# Surrogate-model predictions for possibly hypothetical materials (not first-principles results)

When cubic LuMg (100) with a tetragonal Ni2B (101) overlayer is calculated with ML-r2SCAN+rVV10 (remark: this method failed a lab check), the separation work is 4.19 J m⁻².
We ran ML-r2SCAN+rVV10 on Fd-3m YNi2(100) on F-43m InP(110), fit 2 (remark: this method failed a lab check) and found that its separation work is 2.49 J m⁻².
We ran ML-DFT (r2SCAN) on MgPt2IrC (P4/mmm) and found that its G is 76 GPa.
When tetragonal Li2MgGa(101) surface (P4/nmm, no. 129) is calculated with ML-DFT (r2SCAN), the electron work function is 3.09 eV.